Estimated by a model fitted to DFT

| Formula | Functional | Remark | Result |
|---|---|---|---|
| PtAl(100)/NbAs2(20-1) interface | surrogate r2SCAN+rVV10 | - | separation work 2.05 J/m2 |
| Pm-3n V3Sb(110) on Fm-3m PrH2(110) | surrogate r2SCAN+rVV10 | - | separation work 2.69 J/m2 |
| K2PtS2(001)/InNbO4(010) interface | surrogate r2SCAN+rVV10 | - | separation work 0.46 J/m2 |
| Au(111)/aluminium diboride-structured ScB2(10−11) interface | surrogate r2SCAN+rVV10 | this method has passed no lab check, and failed one on pairs that react | ideal work of separation (W_sep) 2.69 J/m2 |
| Zr5Al3C(0001)/TaB2(0001) interface | surrogate r2SCAN+rVV10 | - | separation work 4.66 J/m2 |
| Nb2Se(001)/In2Ge2O7(010) interface | surrogate r2SCAN+rVV10 | this method failed a lab check: work of separation | separation work 1.2 J/m2 |
| ErMg(111)/CoGa(111) interface | surrogate r2SCAN+rVV10 | - | separation work 3.68 J/m2 |
| Cmcm VB(010) on Pm-3m YAg(100) | surrogate r2SCAN+rVV10 | - | separation work 3.21 J/m2 |
| Pm-3m ThRh3(100) on I-4 ZnGa2Te4(100) | surrogate r2SCAN+rVV10 | this method failed a lab check: work of separation | separation work 2.75 J/m2 |
| Pm-3m Ti3AlC(100) on P63/mmc ZrNi3(10-10) | surrogate r2SCAN+rVV10 | - | separation work 3.92 J/m2 |
| NbO(100)/IrSi(101) interface | surrogate r2SCAN+rVV10 | - | separation work 3.73 J/m2 |
| NbRh3(111)/MgCl2(0001) interface | surrogate r2SCAN+rVV10 | this method failed a lab check: work of separation | separation work 0.39 J/m2 |